crystal & space group & system & method & remark & result \\
\hline
SrNi$_4$O$_8$ & #164 & - & ML-r²SCAN+U & - & bulk modulus 104 GPa \\
cubic Au(100) on orthorhombic Ba$_2$ZnAs$_2$(010) & - & - & ML-r²SCAN+rVV10 with HSE06 band edges & this method failed a lab check & n-type Schottky barrier height 0.52 eV \\
Ba$_4$Ta$_2$Nb$_8$Cu$_9$P$_8$ & #87 & - & ML-r2SCAN & - & Drude plasma energy ħΩ_p 2.09 eV \\
ZrTi$_2$ZnN & #166 & - & ML-r2SCAN & - & rigidity modulus 88 GPa \\
Ca$_2$Y$_2$SbAsSe$_2$ & #2 & - & ML-r²SCAN+rVV10 & - & hole effective mass m$_p$* 0.41 m0 \\
Hf$_3$Al$_5$ & #47 & - & ML-r2SCAN & - & direction-averaged coefficient of linear thermal expansion (CLTE) at 300 K 9.1 10⁻⁶/K \\
ScZnGa & Pnma & - & ML-r2SCAN & - & rigidity modulus 61 GPa \\
Al$_6$CN$_2$ & #136 & - & ML-r2SCAN & - & formation energy from the elements -0.53 eV/atom \\
InAsSe & P3m1 & - & ML-r2SCAN & - & estimated bandgap energy 0.06 eV \\
ordered Mg$_{0.25}$Zn$_{0.75}$S & #31 & (120) face & ML-r2SCAN & - & ionization energy 6.45 eV \\
Ag & Im-3m & (110) surface & an ML model of the study of adsorption in HSE06 (starting from r²SCAN's structures) & - & ΔE$_{ads}$(CO) at the HSE06 level -0.27 eV \\
ordered InAs$_{0.25}$P$_{0.75}$ & #215 & $\mathrm{P_{In}}$ defect & ML-HSE06 & further charges may be stable & transition level ε(0/1-) measured from the VBM 1.46 eV \\
lithium indium telluride & #122 & neutral $\mathrm{V_{Li}}$ defect, lithium-rich environment & ML-r²SCAN+rVV10 & - & defect formation enthalpy ΔH$_f$ 2.65 eV \\
tetragonal Pt$_2$Si(101)/cubic CaSe(100) & - & - & ML-r²SCAN+rVV10 & this method failed a lab check & work of interfacial separation 1.00 J m⁻² \\
β-AlGaO$_3$–β-(Al$_{0.75}$Ga$_{0.25}$)$_2$O$_3$ heterointerface (substrate: β-In$_{0.5}$Ga$_{1.5}$O$_3$(010)) & - & - & an ML model of a dielectric-dependent hybrid+SOC & this method failed a lab check & valence band offset (β-AlGaO$_3$ relative to β-Al$_{1.5}$Ga$_{0.5}$O$_3$) 0.16 eV \\
RuY on a HfO$_2$ substrate, with 7 interfacial O atoms per nm² & - & - & ML-r2SCAN & a learned potential made the glass & unrelaxed interfacial separation energy per unit area 3.42 J m⁻² \\
CaPd$_4$ & #139 & Pd_Ca–Ca_Pd double antisite, charge: 0 & ML-r2SCAN & - & defect formation energy E$_{form}$ of a closely spaced antisite pair 2.04 eV \\
cubic LaTe(100)/cubic ZrO$_2$(111) & - & - & ML-r²SCAN+rVV10 & this method failed a lab check & work of interfacial separation 0.74 J m⁻² \\
ZnTi$_4$N$_2$ & #63 & (010) face & ML-r2SCAN & - & vacuum work function 3.75 eV \\
InP–InAlAs (In fraction 0.6875) heterointerface (substrate: GaSb(110)) & - & - & ML-HSE06+SOC & this method failed a lab check & valence band offset (InP relative to In$_{0.6875}$Al$_{0.3125}$As) -0.21 eV \\
rock-salt aluminum nitride & - & $\mathrm{Co_{Al}}$ defect, at the chemical potential limit most favorable to the defect & ML-r²SCAN with HSE06 band edges & further charges may be stable & formation energy with the Fermi level at midgap 0.80 eV \\
Bi$_3$ZrNbO$_9$ & #4 & - & ML-HSE06 & - & estimated bandgap energy 3.99 eV \\
monoclinic IrAg7Fe2Zn7I21Cl8 & No. 14 & - & ML-r²SCAN+U & - & CBM effective mass 15.9 m0 \\
Pu5InTe4 & I4/m & - & ML-r²SCAN+rVV10 & - & bulk modulus 51.4 GPa \\
ErNi4Ge & Cmmm & (110) surface & ML-r2SCAN & - & vacuum work function 3.78 eV \\
CaYPt$_2$P$_2$ & #164 & - & ML-r2SCAN & - & formation energy from the elements -1.41 eV/atom \\
RbAsP$_2$O$_7$ & #42 & - & ML-r2SCAN & - & formation energy from the elements -2.11 eV/atom \\
SrCu(WO$_3$)$_2$ & #15 & - & ML-r2SCAN & - & rigidity modulus 42.7 GPa \\
Pm-3m NiAl(110) on P2/c InTaO4(010) & - & - & ML-r²SCAN+rVV10 with HSE06 band edges & this method failed a lab check & n-type Schottky barrier height 1.31 eV \\
glassy Zn$_{0.58}$Ta$_{0.17}$In$_{0.15}$Zr$_{0.1}$O$_{1.43}$ & - & - & ML-r²SCAN+rVV10 & a learned potential made the glass & mass density ρ$_m$ 6.49 g/cm^3 \\
cubic CaF$_2$(110)/trigonal Hf$_2$N$_2$S(01$\bar{1}$1) & - & - & ML-r²SCAN+rVV10 with HSE06 band edges & - & valence band offset (CaF$_2$ relative to Hf$_2$N$_2$S) -5.47 eV \\
glassy SiHfBBiO$_x$N$_y$ (Si:Hf:B:Bi = 54:18:18:10, O:N = 53:47) & - & - & ML-r2SCAN & a learned potential made the glass & static dielectric constant 9.6 \\